Approximate values from a learned model for known or invented materials (not first-principles results)

NiLiRbO2 (I-4m2, no. 119) was studied in ML-HSE, where its estimated bandgap energy equals 3.79 eV.

Within ML-HSE, Rh5InAs2 (Pbam) is found to have an estimated bandgap energy of 0.00 eV.

NbN3H9F5 (P21/c, no. 14) was studied in ML-HSE, where its estimated bandgap energy equals 6.23 eV.

Within ML-HSE, MnVZr (Imma, no. 74) is found to have an estimated bandgap energy of 0.00 eV.

Within ML-GW (G0W0@r2SCAN), BGa2N3 (Cmc21, no. 36) is found to have an estimated bandgap energy of 4.79 eV.

Within ML-HSE, AlYSeS2 (Pnma, no. 62) is found to have an estimated bandgap energy of 2.73 eV.

Within ML-HSE, SrTiP2O8 (P-1, no. 2) is found to have an estimated bandgap energy of 4.39 eV.

In3CdAsSe4 (C2221, no. 20) was studied in an ML model of an optimally tuned hybrid with spin-orbit coupling, where its estimated bandgap energy equals 1.61 eV.

Within ML-DD-RSH-CAM with spin-orbit coupling, LuB3O6 (Pca21, no. 29) is found to have an estimated bandgap energy of 9.55 eV.

Within ML-HSE, OsSi4As4 (P1, no. 1) is found to have an estimated bandgap energy of 1.85 eV.

Within ML-HSEsol, YIn27N26 (F-43m, no. 216) is found to have an estimated bandgap energy of 0.00 eV.

Within ML-HSE, Ti5Na3SeO12 (P21/c, no. 14) is found to have an estimated bandgap energy of 1.97 eV.

SnHf2SiO8 (I-42m, no. 121) was studied in ML-HSE, where its estimated bandgap energy equals 5.43 eV.

Within ML-HSE, BiGaB2S6 (P21/m) is found to have an estimated bandgap energy of 2.63 eV.

GeSeS3 (Pnma, no. 62) was studied in ML-HSE, where its estimated bandgap energy equals 1.36 eV.

Zn4OF6 (P63mc, no. 186) was studied in ML-HSE, where its estimated bandgap energy equals 4.58 eV.